Estimated by a model fitted to DFT

ML-estimated r2SCAN gives Mn_C with a neighbouring V_C with charge +1 in 3C-SiC a rate-limiting migration barrier of 5.52 eV.

estimated r2SCAN predicts that migration of interstitial tungsten in Al2O3 [C2/m] (θ-phase, charge +4) has a long-range migration barrier of 1.76 eV.

ML-estimated r2SCAN predicts that mobile interstitial Re with charge 0 in BeO (wurtzite) has a diffusion barrier of 1.45 eV.

surrogate r2SCAN predicts that Nb(i) with charge 0 in ZnSe [F-43m] (zinc-blende) has a migration enthalpy of 1.21 eV.